Estimates, from a fitted model

For each compound: ML-estimated work function [eV]; ML-estimated enthalpy of formation from the elements [eV/atom]; ML-estimated room-temperature thermal conductivity [W/(m K)]; ML-estimated volume per atom [Å³]; ML-estimated shear modulus [GPa]
Mn(AlTe2)2, 4.91, -0.60, 2.59, 31, 17
Zn1.3Sn0.7N2, 4.65, -0.14, 24.0, 12.8, 72
MgSe2, 4.83, -0.99, 2.87, 22, 31
LuFeS3, 4.68, -1.41, 1.94, 19.7, 33
BiSeCl, 5.16, -0.67, 0.98, 27, 13
BaAl2GeS6 (space group No. 146), 4.96, -1.37, 1.02, 23, 21
BeAl4S7, 5.40, -1.32, 2.96, 18.0, 41
TlTe4, 4.89, -0.08, 0.52, 34, 12
GaS3, 5.37, -0.60, 3.12, 23, 15
Pd0.05Ir0.95, 5.52, 0.03, 110, 14.2, 190
Zn0.9Bi0.1 (space group No. 194), 4.21, -0.02, 24.7, 17.3, 26
Eu2S, 2.40, -1.71, 2.07, 32, 22
Ba3CrCu3Pd3O12, 4.78, -1.65, 1.86, 14.5, 29
La0.27Ce0.73B6, 2.44, -0.55, 42.9, 10.2, 120
Ni0.99Co0.01, 5.11, -0.01, 167, 10.9, 80
Mo2O3, 4.11, -1.90, 22.1, 10.8, 90
Sb0.99Bi0.01, 4.62, -0.04, 16.3, 31, 22
La0.49Sr0.51B6, 2.63, -0.46, 39.7, 10.1, 150
Gd0.6Y0.4, 3.11, -0.09, 7.5, 33, 23
HfN2, 3.81, -1.31, 23.6, 9.9, 190
ScC2, 4.42, -0.29, 56, 11.4, 59
ScAu3, 4.55, -0.63, 52, 17.5, 44
BaMnO2 (space group No. 166), 2.96, -2.48, 2.29, 16.4, 37
Ru0.98Ir0.02, 5.22, 0.00, 97, 13.6, 190